Estimated by a model fitted to DFT

TiO2 (I41/amd, no. 141), Bi_i diffusion, anatase, +5 charge state by ML-estimated DFT (r2SCAN) -> migration barrier 2.07 eV
molybdenite (MoS2) (P63/mmc, no. 194), vacancy–chromium defect pair (V_S–Cr_i) by surrogate hybrid DFT (HSE06) -> complex binding energy (V_S′ + Cr_i^{•} -> (V_S-Cr_i)^{×}, isolated defects minus complex) 2.42 eV
4H-SiC (P63mc, no. 186), chlorine–magnesium defect pair (Cl_C–Mg_C) by surrogate hybrid DFT (HSE06) (remark: shallow levels aren't counted) -> (0/+1) level relative to the valence band maximum 2.52 eV
HfO2 (Pca21, no. 29), fluorine–lutetium defect pair (F_O–Lu_Hf) by ML-estimated hybrid DFT (HSE06) -> complex binding energy (F_O^{•} + Lu_Hf^{×} -> (F_O-Lu_Hf)^{•}, isolated defects minus complex) 0.24 eV
wurtzite ZnO, chlorine–phosphorus defect pair (Cl_O–P_O) by ML-predicted hybrid DFT (HSE06) -> complex binding energy (Cl_O^{•} + P_O′ -> (Cl_O-P_O)^{×}, isolated defects minus complex) 0.46 eV
C (Fd-3m, no. 227), Cd_i diffusion, diamond-cubic, +2 charge state by ML-estimated hybrid DFT (HSE06) -> migration barrier 2.34 eV
2H-AlN, potassium–titanium defect pair (K_Al–Ti_Al) by ML-estimated hybrid DFT (HSE06) (remark: shallow levels aren't counted) -> (-2/-1) level relative to the valence band maximum 4.74 eV
β-Ga2O3, zirconium–chlorine defect pair (Zr_Ga–Cl_i) by surrogate hybrid DFT (HSE06) -> complex binding energy (Zr_Ga^{•} + Cl_i^{×} -> (Zr_Ga-Cl_i)^{•}, isolated defects minus complex) 0.29 eV
bixbyite In2O3, gallium–lithium defect pair (Ga_In–Li_In) by estimated hybrid DFT (HSE06) (remark: shallow levels aren't counted) -> (-1/0) level relative to the valence band maximum 1.08 eV
CuAu-I ordered In0.5Ga0.5As (P-4m2, no. 115), germanium–tantalum defect pair (Ge_Ga–Ta_In), ordered alloy by ML-estimated hybrid DFT (HSE06) (remark: shallow levels aren't counted) -> (+2/+3) level relative to the valence band maximum 0.1 eV
Si-I, oxygen–chlorine defect pair (O_Si–Cl_i) by ML-hybrid DFT (HSE06) -> complex binding energy (O_Si^{×} + Cl_i^{•} -> (O_Si-Cl_i)^{•}, isolated defects minus complex) 2.08 eV
InGaZnO4 (P2/m, no. 10), iodine–lithium defect pair (I_O–Li_i), ordered alloy by estimated hybrid DFT (HSE06) (remark: shallow levels aren't counted) -> (+2/+3) level relative to the valence band maximum 0.05 eV
m-ZrO2, calcium–iron defect pair (Ca_Zr–Fe_Zr) by ML-estimated hybrid DFT (HSE06) -> complex binding energy (Ca_Zr′′ + Fe_Zr^{×} -> (Ca_Zr-Fe_Zr)′′, isolated defects minus complex) 0.39 eV
BeO (P63mc, no. 186), Sb_i diffusion, wurtzite, neutral by ML-hybrid DFT (HSE06) -> migration barrier 1.18 eV
argutite (GeO2), gallium–indium defect pair (Ga_Ge–In_Ge) by ML-hybrid DFT (HSE06) -> complex binding energy (Fermi energy at the valence band edge, isolated defects minus complex) 0.55 eV
tetragonal SnO, indium–niobium defect pair (In_Sn–Nb_Sn) by ML-predicted hybrid DFT (HSE06) -> complex binding energy (neutral defects, isolated defects minus complex) 0.88 eV
hexagonal La2O3 (P-3m1), Al on La's site next to Na on La's site by estimated hybrid DFT (HSE06) -> complex binding energy (Al_La^{×} + Na_La^{×} -> (Al_La-Na_La)^{×}, isolated defects minus complex) 0.58 eV
cuprite (Cu2O), titanium–potassium defect pair (Ti_Cu–K_i) by surrogate hybrid DFT (HSE06) (remark: shallow levels aren't counted) -> (+1/+2) level relative to the valence band maximum 1.19 eV
ZnS (F-43m, no. 216), Si_i diffusion, zinc-blende, +2 charge state by ML-estimated DFT (r2SCAN) -> migration barrier 0.91 eV
zinc-blende GaAs (F-43m), Nb on Ga's site next to interstitial Fe by estimated hybrid DFT (HSE06) -> complex binding energy (neutral defects, isolated defects minus complex) 0.36 eV
LaAlO3 (R-3c, no. 167), interstitial vanadium diffusion, rhombohedral, +2 charge state by estimated DFT (r2SCAN) -> migration barrier 1.95 eV
hexagonal GaN, iron–potassium defect pair (Fe_i–K_i) by surrogate hybrid DFT (HSE06) -> complex binding energy (Fermi energy at the valence band edge, isolated defects minus complex) -0.87 eV
ceria (CeO2) (Fm-3m, no. 225), carbon–vacancy defect pair (C_O–V_O) by ML-predicted hybrid DFT (HSE06) (remark: shallow levels aren't counted) -> (+2/+4) level relative to the valence band maximum 2.12 eV
quartz (SiO2) (P3221, no. 154), sulfur–beryllium defect pair (S_O–Be_i) by ML-hybrid DFT (HSE06) -> complex binding energy (S_O^{×} + Be_i^{••} -> (S_O-Be_i)^{••}, isolated defects minus complex) 0.11 eV
cubic Sc2O3 (Ia-3), C on O's site next to interstitial Na by surrogate hybrid DFT (HSE06) -> complex binding energy (Fermi energy at mid-gap, isolated defects minus complex) 0.07 eV
zincblende GaP, vacancy–sodium defect pair (V_Ga–Na_i) by ML-estimated hybrid DFT (HSE06) (remark: shallow levels aren't counted) -> (0/+1) level relative to the valence band maximum 0.04 eV
bixbyite Y2O3, indium–carbon defect pair (In_Y–C_i) by ML-predicted hybrid DFT (HSE06) -> complex binding energy (In_Y^{×} + C_i^{••••} -> (In_Y-C_i)^{••••}, isolated defects minus complex) 0.64 eV
alpha-Al2O3 (R-3c, no. 167), beryllium–carbon defect pair (Be_Al–C_O) by ML-estimated hybrid DFT (HSE06) -> complex binding energy (Be_Al′ + C_O^{••} -> (Be_Al-C_O)^{•}, isolated defects minus complex) 2.03 eV
YF3 (Pnma, no. 62), Au_i diffusion, orthorhombic, +1 charge state by ML-predicted DFT (r2SCAN) -> migration barrier 1.17 eV
HfSiO4 (I41/amd), interstitial Cu next to interstitial N by ML-hybrid DFT (HSE06) -> complex binding energy (Cu_i^{•} + N_i^{•} -> (Cu_i-N_i)^{••}, isolated defects minus complex) 0.38 eV